Q: What does ML-G0W0 with spin-orbit coupling give for BaGe2Se2Te3 [Fd-3m]?
A: The estimated band gap is 1.57 eV.

Task: estimate the ML-r²SCAN+rVV10 result for amorphous B-Al-S-Ag (28 at.% Al, 7 at.% S and 2 at.% Ag, balance B) (remark: a learned potential made the glass).
Answer: dens. 3.84 g cm⁻³